Properties predicted by machine learning for real and hypothetical materials (not calculations).

Within ML-r2SCAN+rVV10, C14H11SiO (space group P21) is found to have a hole effective mass m_h* of 6.5 m_0. Within ML-r2SCAN, RaTi2O5 (space group C2/c) is found to have a hole effective mass m_h* of 3.5 m_0. Within ML-r2SCAN+rVV10, CsAg2PSe4 (space group I222) is found to have a hole effective mass m_h* of 0.53 m_0. CuCd(SeO3)2 (space group P21/c) was studied in ML-r2SCAN, where its hole effective mass m_h* equals 10.2 m_0. MnNbF6 (space group P-1) was studied in ML-r2SCAN+U, where its hole effective mass m_h* equals 10.5 m_0. Within ML-r2SCAN+U, LiCrGe2O6 (space group P21/c) is found to have a hole effective mass m_h* of 10.6 m_0. Within ML-r2SCAN+rVV10, Li7Zr2O9 (space group Cm) is found to have a hole effective mass m_h* of 4.4 m_0. TaIn2SbO7 (space group P21/m) was studied in ML-r2SCAN+U, where its hole effective mass m_h* equals 2.71 m_0. Within ML-r2SCAN+rVV10, Cs2CuAuBr6 (space group I4/mmm) is found to have a hole effective mass m_h* of 0.278 m_0. Within ML-r2SCAN+rVV10, CsHgOCl (space group Pmma) is found to have a hole effective mass m_h* of 1.98 m_0. Within ML-r2SCAN+rVV10, CH2BPS (space group R-3m) is found to have a hole effective mass m_h* of 1.48 m_0. Within ML-r2SCAN, Be3(TaO4)2 (space group C2/c) is found to have a hole effective mass m_h* of 3.9 m_0.